# Properties predicted by machine learning

ML-r2SCAN+rVV10 predicts that a-Al0.19Co0.17N0.23H0.41 (density 2.621 g/cm³) (remark: a learned potential made the glass) has a ΔEf of -0.41 eV per atom.
ML-r2SCAN+rVV10 gives a-Zn0.86Zr0.14O1.14 (remark: a learned potential made the glass) a ΔEf of -1.93 eV per atom.
ML-r2SCAN gives amorphous Co0.58Sr0.11B0.31 alloy (remark: a learned potential made the glass) a ΔEf of 0.01 eV per atom.
ML-r2SCAN+rVV10 gives amorphous In98W2 oxide (remark: a learned potential made the glass) a ΔEf of -1.79 eV per atom.
ML-r2SCAN+rVV10 gives a-Zr0.71Al0.29O1.855 (remark: a learned potential made the glass) a ΔEf of -3.55 eV per atom.
ML-r2SCAN+rVV10 gives amorphous Si56La38W6 oxide (remark: a learned potential made the glass) a ΔEf of -3.26 eV per atom.
ML-r2SCAN+rVV10 gives a-Si0.23C0.35O0.19H0.23 (density 2.290 g/cm³) (remark: a learned potential made the glass) a ΔEf of -0.61 eV per atom.
ML-r2SCAN+rVV10 predicts that a-ZrHfAlOxNy (Zr:Hf:Al = 41:34:25, O:N = 29:71) (remark: a learned potential made the glass) has a ΔEf of -2.16 eV per atom.
ML-r2SCAN+rVV10 predicts that a-W0.7Si0.16N0.14 (density 3.084 g/cm³) (remark: a learned potential made the glass) has a ΔEf of 0.40 eV per atom.
ML-r2SCAN+rVV10 predicts that a-Ge0.33Si0.33Sb0.14S0.2 (remark: a learned potential made the glass) has a ΔEf of 0.00 eV per atom.
ML-r2SCAN+rVV10 predicts that a-Cr0.73Ti0.16H0.11 (density 2.530 g/cm³) (remark: a learned potential made the glass) has a ΔEf of 0.40 eV per atom.
ML-r2SCAN+rVV10 predicts that amorphous In75Te25 oxide (remark: a learned potential made the glass) has a ΔEf of -1.68 eV per atom.
ML-r2SCAN+rVV10 gives amorphous La83N17 oxide (remark: a learned potential made the glass) a ΔEf of -3.43 eV per atom.
ML-r2SCAN+rVV10 predicts that a-Zr0.83Sr0.17O1.83 (remark: a learned potential made the glass) has a ΔEf of -3.63 eV per atom.
ML-r2SCAN+rVV10 predicts that a-Ga0.33Sn0.31Zn0.21In0.15O1.55 (remark: a learned potential made the glass) has a ΔEf of -1.81 eV per atom.
ML-r2SCAN+rVV10 gives a-B-H-C (32 at.% H and 31 at.% C, balance B, density 1.514 g/cm³) (remark: a learned potential made the glass) a ΔEf of 0.19 eV per atom.
ML-r2SCAN+rVV10 gives a-Si0.7Ca0.25Mg0.05O1.7 (remark: a learned potential made the glass) a ΔEf of -3.09 eV per atom.
ML-r2SCAN+rVV10 predicts that a-Ge0.16P0.49S0.35 (remark: a learned potential made the glass) has a ΔEf of -0.07 eV per atom.
ML-r2SCAN+rVV10 gives amorphous Se70Mg30 oxide (remark: a learned potential made the glass) a ΔEf of -1.54 eV per atom.
ML-r2SCAN+rVV10 predicts that a-Zn0.21Se0.4S0.39 (remark: a learned potential made the glass) has a ΔEf of -0.20 eV per atom.
ML-r2SCAN+rVV10 predicts that a-Al0.09Te0.29S0.62 (remark: a learned potential made the glass) has a ΔEf of -0.11 eV per atom.
ML-r2SCAN+rVV10 gives a-Ge0.44Se0.24S0.32 (remark: a learned potential made the glass) a ΔEf of -0.18 eV per atom.
ML-r2SCAN+rVV10 predicts that amorphous Ga40Al35Ni20Sn5 oxide (remark: a learned potential made the glass) has a ΔEf of -2.37 eV per atom.
ML-r2SCAN+rVV10 predicts that a-In0.45Zn0.41Si0.14O1.365 (remark: a learned potential made the glass) has a ΔEf of -1.91 eV per atom.
ML-r2SCAN+rVV10 gives amorphous Nb74Bi26 (remark: a learned potential made the glass) a ΔEf of 0.17 eV per atom.
ML-r2SCAN+rVV10 gives a-Ti0.7Si0.12Zn0.1In0.08O1.86 (remark: a learned potential made the glass) a ΔEf of -3.04 eV per atom.
ML-r2SCAN+rVV10 predicts that amorphous Ta59La30Te11 oxide (remark: a learned potential made the glass) has a ΔEf of -3.08 eV per atom.
ML-r2SCAN+rVV10 gives amorphous Si38B31Ca31 oxide (remark: a learned potential made the glass) a ΔEf of -2.99 eV per atom.
ML-r2SCAN+rVV10 gives amorphous Sc54La46 oxide (remark: a learned potential made the glass) a ΔEf of -3.75 eV per atom.
ML-r2SCAN+rVV10 gives amorphous Ge23Sb8Te31S38 (remark: a learned potential made the glass) a ΔEf of -0.13 eV per atom.
ML-r2SCAN+rVV10 predicts that amorphous Ga47Al27B26 oxynitride with 22% N (remark: a learned potential made the glass) has a ΔEf of -2.07 eV per atom.
ML-r2SCAN+rVV10 predicts that a-SiMgOxNy (Si:Mg = 57:43, O:N = 81:19) (remark: a learned potential made the glass) has a ΔEf of -2.60 eV per atom.